P4mm BaTiO3(110) on P63/mmc K3As(0001); ML-r2SCAN+rVV10 with HSE06 band edges; valence band lineup (film measured from the substrate) -3.06 eV
B6As(0001) on CdTe(110); ML-r2SCAN+rVV10 with HSE06 band edges; valence band lineup (film measured from the substrate) -0.64 eV
hexagonal Si3N4(11-20) on Bi2MgO6(100); ML-r2SCAN+rVV10 with HSE06 band edges; valence band lineup (film measured from the substrate) 0.57 eV
Na2S(111) on OsP2(010); ML-r2SCAN+rVV10 with HSE06 band edges; valence band lineup (film measured from the substrate) 0.10 eV
Ca2SnO4(010) on InGaAs2(100) [zincblende (110)]; ML-r2SCAN+rVV10 with HSE06 band edges; valence band lineup (film measured from the substrate) -2.82 eV
Gd2Ti2O7(110) on SrTiO3(110), lattice match 2; ML-r2SCAN+rVV10 with HSE06 band edges (remark: 4f levels left out); valence band lineup (film measured from the substrate) -0.56 eV
Pnma Cd2GeAs4(001) on Pm-3m SrMnO3(100); ML-r2SCAN+rVV10 with HSE06 band edges; valence band lineup (film measured from the substrate) 1.45 eV
Li3As(10-10) on TiO2(110) [P4_2/mnm]; ML-r2SCAN+rVV10 with HSE06 band edges; valence band lineup (film measured from the substrate) 2.90 eV
Pn-3m Ag2O(110) on I-42d CuInSe2(110); ML-r2SCAN+rVV10 with HSE06 band edges; valence band lineup (film measured from the substrate) -0.23 eV
4H SiC(10-10) on RbLaO2(10-14); ML-r2SCAN+rVV10 with HSE06 band edges; valence band lineup (film measured from the substrate) 1.20 eV
AlSb(100) on ferroelectric orthorhombic HfO2(110); ML-r2SCAN+rVV10 with HSE06 band edges; valence band lineup (film measured from the substrate) 4.35 eV
MoSe2(0001) on InPO4(010); ML-r2SCAN+rVV10 with HSE06 band edges; valence band lineup (film measured from the substrate) 3.89 eV
YBO3(100) on ZnSe(110); ML-r2SCAN+rVV10 with HSE06 band edges; valence band lineup (film measured from the substrate) -2.56 eV
KYS2(10-14) on cubic La2O3(110); ML-r2SCAN+rVV10 with HSE06 band edges; valence band lineup (film measured from the substrate) 1.34 eV
NaCl(100) on LaRhO3(110); ML-r2SCAN+rVV10 with HSE06 band edges; valence band lineup (film measured from the substrate) -2.71 eV
RbTbS2(10-14) on BaF2(110); ML-r2SCAN+rVV10 with HSE06 band edges (remark: 4f levels left out); valence band lineup (film measured from the substrate) 4.70 eV